Rough figures, taken from calculations and perturbed at random

With approximate hybrid DFT (HSE06), we obtain for Cl_{O}-Cl_{O} in alpha-Al2O3 a (2+/0) level relative to the valence band maximum of 7.9 eV.